Approximate values: calculated results with some random noise added.

We report the approximate r2SCAN energy of segregation to the interface from within Si<sub>0.5</sub>Ge<sub>0.5</sub> for Al_Ge or Al_Si at the Si<sub>0.5</sub>Ge<sub>0.5</sub>/Si(110) interface (0.6×10¹⁴ cm⁻²) (remark: the alloy is an ordered stand-in) as 0.0 eV.
At the approximate r2SCAN+rVV10 with HSE06 band edges level, the valence band discontinuity ΔE<sub>v</sub> (positive if higher in the bottom layer) for ZrSSe on MoSTe (remark: unreliable, as it has next to no gap; this method failed a lab check: barrier for holes) is 1.51 eV.
The approximate r2SCAN+rVV10 with HSE06 band edges prediction for the valence band discontinuity ΔE<sub>v</sub> (positive if higher in the film) of P-3m1 Hf2N2S(0001) on Fm-3m PbS(100) is about -0.69 eV.
If you need the E<sub>c</sub> − E<sub>F</sub> at the interface for the face-centered cubic Au(100)/PbFCl-type NdSF(001) interface (remark: this method failed a lab check: a barrier's change between two metals on one substrate; 4f levels left out), approximate r2SCAN+rVV10 with HSE06 band edges gives -0.15 eV.
At the approximate r2SCAN (Ansatz, on VASP's structure, k points: 4) level, the energy of segregation from the bulk for Se_Si at the a-Ni<sub>0.50</sub>Si<sub>0.50</sub>/Si contact (plane 1, site 1, 4 Si neighbours, sample 3) is about -1.43 eV.
The short answer is that the approximate PBE0 E(+/0) - E<sub>VBM</sub> for a hafnium substitutional on aluminum (HfAl) in theta-Al<sub>2</sub>O<sub>3</sub> (C2/m) is about 6.01 eV.
For a film of cubic NiAl(110) on orthorhombic Sr<sub>2</sub>Sn(001) (remark: this method failed a lab check: work of separation), we find the approximate r2SCAN+rVV10 interfacial work of separation to be about 1.3 J m⁻².
Going by approximate HSE06, the E(+/0) - E<sub>VBM</sub> for the fluorine self-interstitial neighboring the fluorine self-interstitial (F<sub>i</sub>–F<sub>i</sub>) in cubic CaF<sub>2</sub> should be about 0.7 eV.
Based on approximate HSE06, the E(-/2-) - E<sub>VBM</sub> for a hafnium substitutional on aluminum neighboring a lanthanum substitutional on aluminum (HfAl–LaAl) in corundum (Al<sub>2</sub>O<sub>3</sub>) (remark: some electrons of Hf_Al–La_Al(-2) may be the host's own; the host may rearrange around Hf_Al–La_Al(-2)) is estimated at 8.4 eV.
The entry for Sb for Si in plane 5 (site 1, with 4 Si as neighbours) at a contact of amorphous Ti0.50Si0.50 on Si, sample 14 records the approximate r2SCAN (Ansatz, unrelaxed, k points: 2, spin orbit: False) Φ<sub>Bn</sub> shift as about -0.81 eV.
The approximate HSE06 with spin–orbit coupling conduction band discontinuity ΔE<sub>c</sub> (positive if higher in the second layer) for the In<sub>0.25</sub>Al<sub>0.6875</sub>Ga<sub>0.0625</sub>As/GaAs heterojunction on GaAs(001) is -0.17 eV.
Checked the approximate r2SCAN energy of segregation to the interface from within GaAs for Sb_As or Sb_P at the In<sub>0.5</sub>Ga<sub>0.5</sub>P/GaAs(001) interface (0.78×10¹⁴ cm⁻²) and got about -0.01 eV.
